A fitted model's guesses (not calculations)

With ML-r2SCAN with HSE06 band edges, we obtain for O-site Cl in Mg2ZnO3 in P-3m1 (Δμ at the growth limit of lowest defect ΔHf) (remark: further charges may be stable) an E_form (EF at midgap) of 2.09 eV. Calculations on interstitial B in KBePO4 in Pna21 (in the growth that favours it most) with ML-r2SCAN with HSE06 band edges (remark: further charges may be stable) yield an E_form (EF at midgap) of 4.24 eV. Calculations on Ba-site Fe in Ba2CaAl2P4 in C2/m (Δμ at the growth limit of lowest defect ΔHf) with ML-r2SCAN+rVV10 with HSE06 band edges (remark: further charges may be stable) yield an E_form (EF at midgap) of 2.22 eV. Calculations on interstitial Ho in Ho2S3 in Pnma (Δμ at the growth limit of lowest defect ΔHf) with ML-r2SCAN+rVV10 with HSE06 band edges (remark: further charges may be stable) yield an E_form (EF at midgap) of 1.00 eV. Calculations on H at an interstitial site in CeYPaO6 in P3m1 with an ML model of the study of a defect (r2SCAN+rVV10, against HSE06's band edges, with one trapped carrier's self-interaction removed) (remark: further charges may be stable) yield a defect formation energy E_f (EF at midgap, most favorable chemical potentials) of 0.34 eV. With ML-r2SCAN+rVV10 with HSE06 band edges, we obtain for a Ga antisite on the Ca site in CaCe3Ga4Sb4Se4S3 in R3m (Δμ at the growth limit of lowest defect ΔHf) (remark: further charges may be stable) an E_form (EF at midgap) of 0.87 eV. Calculations on Mg on Ac's site in AcCl3 in P63/m (in the growth that favours it most) with ML-r2SCAN+rVV10 with HSE06 band edges (remark: further charges may be stable) yield an E_form (EF at midgap) of 1.16 eV. With ML-r2SCAN+rVV10 with HSE06 band edges, we obtain for Sb-site C in K6Na3GaSb4 in P63/mmc (Δμ at the growth limit of lowest defect ΔHf) (remark: further charges may be stable) an E_form (EF at midgap) of 4.12 eV.